Surrogate-model predictions

{"compound": "3C-SiC", "system": "He_{i} diffusion, charge state +2", "method": "ML-r2SCAN meta-GGA", "migration barrier [eV]": 2.18}
{"compound": "monoclinic HfO2", "space_group": "P21/c", "system": "Li on Hf's site next to Y on Hf's site", "method": "surrogate HSE06 hybrid DFT", "complex binding energy (> 0 is attractive) for neutral pair from neutral constituents [eV]": 1.2}